Surrogate-model predictions.

ML-r²SCAN+U and HSE06 run on Am4Mn4ZnNi3O24 (space group P-31c) finished: electronic polarizability αe = 52.6 Å³ per formula unit